ML estimates for possibly hypothetical materials:

Task: estimate the ML-DFT (r2SCAN) result for N$_2$H$_4$·H$_2$O [P3$_1$21] (at 300 kelvin).
Answer: lattice thermal conductivity without isotope scattering 2.83 W/mK